Surrogate-model predictions

According to ML-estimated r²SCAN+rVV10, rhombohedral MoS<sub>2</sub>(0001) with an Er(0001) overlayer (remark: this method failed a lab check: work of separation) has a work of separation of 2.03 J/m2. At the ML-estimated r²SCAN+rVV10 level, Fm-3m TiN(100) on I-42m Ag2ZnSnS4(001) (remark: this method failed a lab check: work of separation) shows a work of separation of 0.73 J/m2. According to ML-estimated r²SCAN+rVV10, NdMg<sub>2</sub>(111) with a V<sub>3</sub>B<sub>2</sub>(110) overlayer has a work of separation of 3.37 J/m2. At the ML-estimated r²SCAN+rVV10 level, ThOTe(001) with a monoclinic Al<sub>2</sub>O<sub>3</sub>(100) overlayer shows a work of separation of 0.3 J/m2. According to ML-estimated r²SCAN+rVV10, P-43m Cu3NbSe4(110) on Fd-3m Si(110) has a work of separation of 1.15 J/m2. According to ML-estimated r²SCAN+rVV10, TaSi<sub>2</sub>(10-10) with a Zr<sub>5</sub>Ge<sub>3</sub>(10-10) overlayer has a work of separation of 4.03 J/m2. According to ML-estimated r²SCAN+rVV10, TaTe<sub>4</sub>(110) with a TaNi<sub>2</sub>(001) overlayer has a work of separation of 2.06 J/m2. According to ML-estimated r²SCAN+rVV10, Ge(111) with a Tl(10-10) overlayer (remark: this method failed a lab check: work of separation) has a work of separation of 1.26 J/m2. According to ML-estimated r²SCAN+rVV10, NiO(100) with a TaP(001) overlayer (remark: this method failed a lab check: work of separation) has a work of separation of 1.77 J/m2. At the ML-estimated r²SCAN+rVV10 level, Pb<sub>3</sub>O<sub>4</sub>(100) with a MnIr(110) overlayer (remark: this method failed a lab check: work of separation) shows a work of separation of 2.52 J/m2. At the ML-estimated r²SCAN+rVV10 level, LiRhO<sub>2</sub>(0001) with a LaRh<sub>2</sub>(111) overlayer (remark: this method failed a lab check: work of separation) shows a work of separation of 2.34 J/m2. According to ML-estimated r²SCAN+rVV10, RuO<sub>2</sub>(110) with a TiRe(110) overlayer has a work of separation of 4.61 J/m2. According to ML-estimated r²SCAN+rVV10, GaAs(111)B with a Fe(110) overlayer (remark: this method failed a lab check: work of separation) has a work of separation of 2.62 J/m2. At the ML-estimated r²SCAN+rVV10 level, Fm-3m Co2MnSn(110) on Pnma PtSi(101) shows a work of separation of 3.06 J/m2. At the ML-estimated r²SCAN+rVV10 level, RbTmS<sub>2</sub>(10-14) with a Be(0001) overlayer (remark: this method failed a lab check: work of separation) shows a work of separation of 0.94 J/m2. At the ML-estimated r²SCAN+rVV10 level, Nb(110) on Nb2C(01−11) (anti-CdI2 structure) (remark: this method has passed no lab check, and failed one on pairs that react) shows a work of separation of 4.16 J/m2.